Task: estimate the ML-r2SCAN+rVV10 result for rubidium tellurate (Rb2TeO4) [Pnma, #62].
Answer: Young's modulus 31.3 GPa

Q: What does ML-DFT-r2SCAN give for CrTlSi2 [P21]?
A: The volume per atom is 17.9 A^3/atom.

Q: What does ML-DFT-r2SCAN give for TiW3Sn2B2 [P3m1, #156]?
A: The resistivity–mean free path product along the best axis is 11.9 ×10⁻¹⁶ Ω m².

Q: What does ML-DFT-r2SCAN give for Y6SiAs2S3 [C2/m, #12]?
A: The resistivity–mean free path product along the best axis is 20.9 ×10⁻¹⁶ Ω m².

Task: estimate the ML-DFT-r2SCAN result for C14H15ClP4O [P-1, #2].
Answer: r2SCAN band gap without spin-orbit coupling 3.37 eV

Q: What does ML-DFT-r2SCAN give for SrGaTeO6 [P312, #149]?
A: The largest gap in the vibrational density of states (VDOS) is 69 cm⁻¹.

Task: estimate the ML-r2SCAN+U result for SrCaNi(PS4)2 [P-1, #2].
Answer: vibrational free energy at 200 K 26.5 meV per atom

Task: estimate the ML-r2SCAN+U result for HFeP2O7 [P21, #4].
Answer: vibrational free energy at 100 K 113.7 meV per atom